Estimated by a model fitted to DFT

We ran surrogate r2SCAN+rVV10 on silver(001)/C40-structured niobium disilicide (0001) (remark: this method has passed no lab check, and failed one on pairs that react) and found that its ideal work of separation (W_sep) is 2.31 J m-2.
We ran surrogate r2SCAN+rVV10 on R-3m Bi(01-12) on Fm-3m ScS(100) and found that its separation work is 0.76 J m-2.
When copper(100)/dicalcium silicide (011) is calculated with surrogate r2SCAN+rVV10 (remark: this method failed a lab check: work of separation), the separation work is 1.9 J m-2.
When I4/mmm TiGa3(001) on I41/amd BaCu2O2(001) is calculated with surrogate r2SCAN+rVV10 (remark: this method failed a lab check: work of separation), the separation work is 1.72 J m-2.
When Pnma YCuS2(100) on Pmn21 Cu2MgSiS4(010) is calculated with surrogate r2SCAN+rVV10, the separation work is 0.77 J m-2.
When ditantalum silicide (112)/calcium(111) is calculated with surrogate r2SCAN+rVV10, the separation work is 2.21 J m-2.
When Nb5Se4(100)/magnesium silicon nitride (010) is calculated with surrogate r2SCAN+rVV10 (remark: this method failed a lab check: work of separation), the separation work is 0.36 J m-2.
We ran surrogate r2SCAN+rVV10 on V3Sb(110)/calcium chromate (101) (remark: this method failed a lab check: work of separation) and found that its separation work is 2.9 J m-2.
When hexagonal lanthanum(0001)/trimolybdenum silicide (100) is calculated with surrogate r2SCAN+rVV10, the separation work is 3.16 J m-2.
When Y3Ge5(010)/lithium iodide (111) is calculated with surrogate r2SCAN+rVV10 (remark: this method failed a lab check: work of separation), the separation work is 0.56 J m-2.
When PrSF(001)/Bi2TeO5(100) is calculated with surrogate r2SCAN+rVV10, the separation work is 0.57 J m-2.
We ran surrogate r2SCAN+rVV10 on vanadium(110)/antifluorite-structured lithium oxide (110) (remark: this method failed a lab check: a work of adhesion's change between two substrates) and found that its ideal work of separation (W_sep) is 1.59 J m-2.
We ran surrogate r2SCAN+rVV10 on titanium carbide (100)/AgScO2(0001) (remark: this method failed a lab check: work of separation) and found that its separation work is 1.85 J m-2.
We ran surrogate r2SCAN+rVV10 on PtCoO2(01-12)/dicobalt boride (101) and found that its separation work is 2.97 J m-2.
When PdCoO2(0001)/ScAl3N4(010) [wurtzite (11-20)] is calculated with surrogate r2SCAN+rVV10 (remark: this method failed a lab check: work of separation), the separation work is 3.21 J m-2.
When tantalum phosphide (001)/HoTl(110) is calculated with surrogate r2SCAN+rVV10, the separation work is 3.44 J m-2.